crystal	space group	theory	result
LiNd$_{2}$RuO$_{6}$	P2$_{1}$/c	ML-HSE06	electronic contribution to the dielectric constant 4.95
Hf$_{3}$O$_{3}$N$_{2}$	Cmc2$_{1}$	ML-r2SCAN	electronic contribution to the dielectric constant 5.08
Rb$_{2}$Zn$_{2}$(SO$_{4}$)$_{3}$	P2$_{1}$3	ML-HSE06	electronic contribution to the dielectric constant 2.49
Na$_{2}$FeGe$_{2}$MoO$_{8}$	Pna2$_{1}$	ML-HSE06, on the structure from r²SCAN	optical dielectric constant ε$_{∞}$ calculated with HSE06 3.56